ML estimates for possibly hypothetical materials (not calculations):

We ran ML-r2SCAN+rVV10 with HSE06 band edges on the orthorhombic Ta3N5(110)/cuprite Cu2O(111) interface and found that its valence band offset of the film with respect to the substrate is -0.74 eV.
We ran ML-r2SCAN+rVV10 with HSE06 band edges on the trigonal Ge2Sb2Te5(0001)/trigonal SiO2(01-11) interface and found that its valence band offset of the film with respect to the substrate is 4.27 eV.